Surrogate-model predictions

4H-SiC, Si_i defect in the first coordination shell of a single Sb atom replacing C
functional: estimated HSE06
remark: shallow levels aren't counted
thermodynamic 0/-1 level above the valence band: 2.62 eV

NiSi2, O on the Si site paired with a Si vacancy, fluorite-type
functional: surrogate r2SCAN
hopping barrier for long-range diffusion: 1.64 eV

diamond cubic Si in Fd-3m, one Sc atom in place of a host Si atom directly beside C on the Si sublattice
functional: ML-predicted HSE06
binding energy (positive if they attract) (Fermi level at the conduction band's bottom): 0.87 eV

α-quartz SiO2, single Fe atom replacing Si in the first coordination shell of a vacant O site
functional: surrogate HSE06
remark: shallow levels aren't counted
ε(+1/0) − E_V: 3.89 eV

zircon, ZrSiO4, substitutional F on the O sublattice paired with a W_Zr substitution
functional: surrogate HSE06
remark: shallow levels aren't counted
transition level above valence band (+1/0): 5.03 eV

monoclinic HfO2, B interstitial with charge -1
functional: ML-HSE06
energy barrier for diffusion (excluding formation): 1.89 eV

C, +1 state of interstitially diffusing Sb, diamond-cubic
functional: ML-predicted r2SCAN
long-range migration barrier: 4.91 eV

cubic BN, complex of the Fe_i defect and Hf occupying one B site at nearest-neighbour separation
functional: surrogate HSE06
remark: shallow levels aren't counted
thermodynamic +3/+2 level above the valence band: 0.78 eV

wurtzite ZnO in P63mc, first-neighbour pair formed by substitutional Nb on the Zn site and one Zn atom in an interstitial position
functional: ML-HSE06
defect-pair binding energy for Nb_Zn(+1) + Zn_i(+2) + e⁻ → Nb_Zn–Zn_i(+2): -0.12 eV

wurtzite GaN, W on the Ga site beside a S atom occupying a N site
functional: ML-estimated HSE06
energy lowering upon pairing, S_N(+1) + W_Ga(+1) → S_N–W_Ga(+2): -0.35 eV

monoclinic ZrO2, complex of an In_Zr substitution and substitutional Ti on the Zr sublattice
functional: ML-HSE06
binding energy with the Fermi level at mid-gap: 0.14 eV

β-Ga2O3, Be_Ga-K_i pair
functional: ML-predicted HSE06
remark: shallow levels aren't counted
transition level above valence band (+1/0): 0.68 eV

α-quartz GeO2 in P3121, Y substituting for Ge immediately neighbouring Mo at a site normally held by Ge
functional: estimated HSE06
remark: shallow levels aren't counted
location of ε(0/-1) above the valence band edge: 3.96 eV

hexagonal La2O3, complex of N replacing an O atom and a Cr_i interstitial
functional: ML-estimated HSE06
remark: shallow levels aren't counted
transition level above valence band (+5/+3): 1.44 eV

2H-WS2 in P63/mmc, complex of Ca at a site normally held by W and Cl substituting for S at nearest-neighbour separation
functional: ML-HSE06
complex binding energy with E_F at the valence band's top: 1.13 eV

crystalline InGaZnO4, with Ga and Zn ordered in rows, +1 state of the interstitial B atom
functional: ML-estimated HSE06
migration barrier: 1.39 eV

zinc-blende ZnS in F-43m, Ag on the Zn site paired with C on the S site
functional: ML-HSE06
remark: shallow levels aren't counted
ε(-2/-3) measured down from the conduction band edge: 0.82 eV

θ-Al2O3 in C2/m, vacancy of Al next to a vacancy of Al
functional: surrogate HSE06
association energy for v_Al(-2) + v_Al(-1) → v_Al–v_Al(-3): 0.08 eV

β-Si3N4, complex of substitutional Ge on the Si site and a single P atom replacing N at nearest-neighbour separation
functional: ML-predicted HSE06
binding energy for all-neutral constituents: 0.3 eV

zinc-blende SiGe, Sb_Si-Zn_Si pair, an ordered alloy
functional: estimated HSE06
binding energy (positive if they attract) (Sb_Si(+1) + Zn_Si(-2) → Sb_Si–Zn_Si(-1)): 0.58 eV

BeO, interstitially diffusing Mo [+2], wurtzite
functional: surrogate r2SCAN
diffusion barrier: 2.09 eV

w-AlN, Y substituting for Al and one Si atom in place of a host N atom on neighbouring sites
functional: surrogate HSE06
association energy for Si_N(+2) + Y_Al(0) → Si_N–Y_Al(+2): 0.85 eV

Hf0.5Zr0.5O2 in hafnia's polar orthorhombic form, with Hf and Zr in alternate (001) planes, P occupying one Zr site immediately neighbouring the Mn-on-Zr substitution
functional: surrogate HSE06
remark: shallow levels aren't counted
transition level above valence band (-1/-2): 4.51 eV

rhombohedral LaAlO3 in R-3c, 1NN complex of an interstitial K atom with a single C atom replacing Al
functional: estimated HSE06
binding energy of the complex formed via C_Al(+3) + K_i(+1) → C_Al–K_i(+4): 0.21 eV

BAs in F-43m, interstitial Nb atoms [+2], zinc-blende
functional: surrogate r2SCAN
migration barrier: 2.92 eV

AlAs, +2 state of diffusing Ca interstitials, zinc-blende
functional: ML-predicted r2SCAN
migration barrier: 1.49 eV

fluorite CeO2, Mo on Ce's site next to interstitial Mn
functional: ML-HSE06
complex binding energy with E_F at mid-gap: 0.07 eV

Cu2O in Pn-3m, C at an interstitial site directly beside an interstitial F atom
functional: estimated HSE06
remark: shallow levels aren't counted
energy of the 0/-1 transition above the valence band top: 1.39 eV